Estimated by a model fitted to DFT

P42/mnm MoO2(101) on Pnnm PtGe2(010) by ML-predicted r2SCAN+rVV10 → work of separation 1.6 J/m²
R-3m Sb(0001) on P-3m1 MgI2(01-11) by ML-predicted r2SCAN+rVV10 (remark: this method failed a lab check: work of separation) → work of separation 0.25 J/m²